Machine-learning estimates, not calculations

When a film of fluorite-type PtIn2(110) on chalcopyrite CuInTe2(110) is calculated with ML-predicted r2SCAN+rVV10 (remark: this method failed a lab check: work of separation), the work of separation is 1.1 J/m².
When a film of cubic Ca(110) on tetragonal NbP(001) is calculated with ML-predicted r2SCAN+rVV10, the work of separation is 2.34 J/m².